Compound; Functional; Remark; Result
β-Al0.5In0.25Ga1.25O3/β-Al0.75Ga1.25O3 heterostructure grown on β-Al0.25B1.75O3(010); an ML model of a dielectric-dependent hybrid with spin–orbit coupling; this method failed a lab check; Ev(β-Al0.5In0.25Ga1.25O3) - Ev(β-Al0.75Ga1.25O3) 0.19 eV
CaMg2Sb2 (0001) (P-3m1) deposited on ZrGe2 (010) (Cmcm); ML-r²SCAN+rVV10; this method failed a lab check; separation work 1.53 J/m^2